Estimated by a model fitted to DFT

When substitutional N on the O sublattice beside As substituting for Hf in polar orthorhombic HfO2 is calculated with ML-predicted HSE06, the energy released by the reaction As_Hf(-3) + N_O(-1) + 4 e⁻ → As_Hf–N_O(-8) is 0.07 eV.
We ran surrogate HSE06 on a nearest-neighbor pair of a zirconium vacancy and a Re_Zr substitution in monoclinic ZrO2 (space group P21/c) and found that its energy released by the reaction Re_Zr(+3) + v_Zr(0) → Re_Zr–v_Zr(+3) is 0.06 eV.
When interstitially diffusing Pt, q = +2 in rhombohedral LaAlO3 is calculated with ML-r2SCAN, the long-range migration barrier is 2.51 eV.
When C on the N site paired with substitutional Cl on the N sublattice in 2H-AlN is calculated with ML-estimated HSE06, the binding energy (positive if they attract) (C_N(-1) + Cl_N(+2) → C_N–Cl_N(+1)) is 1.23 eV.
We ran ML-HSE06 on an In atom occupying a Ga site beside Ca in place of one Ga atom in zinc-blende GaP and found that its binding energy (attraction positive) for Ca_Ga(-1) + In_Ga(0) → Ca_Ga–In_Ga(-1) is -0.04 eV.
When the As_Zn substitutional defect as a nearest neighbour of a single Sb atom replacing Zn in wurtzite ZnO is calculated with surrogate HSE06, the charge-neutral pair binding energy is 0.12 eV.
When Ga on Si's site next to interstitial vanadium (V, which isn't a vacancy) in alpha-quartz SiO2 (space group P3221) is calculated with surrogate DFT-HSE06, the binding energy of the complex (Ga<sub>Si</sub> (q = -1) + vanadium<sub>i</sub> (q = +1) ⇌ (Ga<sub>Si</sub>–vanadium<sub>i</sub>) (q = 0), energy released on pairing) is 1.53 eV.
When Se occupying one N site and the Na_Ga substitutional defect on neighbouring sites in wurtzite GaN is calculated with ML-predicted HSE06 (remark: shallow levels aren't counted), the energy of the 0/-1 transition above the valence band top is 0.82 eV.
We ran ML-predicted HSE06 on Si occupying one Al site in the first coordination shell of substitutional Be on the Al site in alpha-Al2O3 (space group R-3c) (remark: shallow levels aren't counted) and found that its transition level above valence band (0/-2) is 7.36 eV.
We ran surrogate HSE06 on the V_N defect immediately neighbouring N substituting for B in bulk hexagonal BN and found that its binding energy of the 0 complex is 2.97 eV.
We ran ML-HSE06 on the +2 state of interstitially diffusing Pt in GeO2 (space group P42/mnm) (rutile) and found that its migration enthalpy is 1.26 eV.
We ran estimated HSE06 on the nearest-neighbour configuration of a single Re atom replacing Hf and a single Zn atom replacing Zr in HfZrO4 (space group Pc) (an ordered alloy) and found that its binding energy (positive if they attract) (Fermi level at the host's own trapped hole's level) is 0.2 eV.
We ran ML-HSE06 on C at a Si site next to an extra, interstitial Co atom in 3C-SiC and found that its binding energy (positive if they attract) (between neutral defects) is 0.76 eV.
We ran ML-estimated HSE06 on the nearest-neighbour configuration of N substituting for C and a single O atom replacing C in diamond (C) (remark: shallow levels aren't counted) and found that its ε(0/-1) measured down from the conduction band edge is 1.88 eV.
We ran ML-predicted HSE06 on interstitial Cu and a single Ga interstitial on neighbouring sites in β-Ga2O3 (space group C2/m) and found that its complex binding energy with E_F at mid-gap is -0.7 eV.
We ran surrogate HSE06 on the first-neighbour pair formed by one O atom in place of a host N atom and an interstitial Co atom in orthorhombic Si2N2O (remark: shallow levels aren't counted) and found that its ε(+2/0) − E_V is 2.88 eV.
When the C_Te substitutional defect with Ag substituting for Cd as its nearest neighbour in zinc-blende CdTe (space group F-43m) is calculated with ML-estimated HSE06, the neutral complex dissociation energy is 0.34 eV.
When diffusing Ta interstitials carrying total charge +5 in TiO2 (rutile) is calculated with estimated r2SCAN, the migration barrier is 1.37 eV.
We ran ML-estimated HSE06 on a nearest-neighbor pair of Si substituting for O and Al in place of one In atom in bixbyite In2O3 and found that its binding energy (attraction positive) for Al_In(0) + Si_O(+2) → Al_In–Si_O(+2) is 1.2 eV.
We ran surrogate HSE06 on a complex of antimony replacing a germanium atom and an extra, interstitial manganese atom in Ge-I (remark: shallow levels aren't counted) and found that its transition level below conduction band (+1/0) is 0.06 eV.
We ran ML-estimated r2SCAN on diffusing Fe interstitials with charge +2 in GaAs (zinc-blende) and found that its energy barrier for diffusion (excluding formation) is 0.59 eV.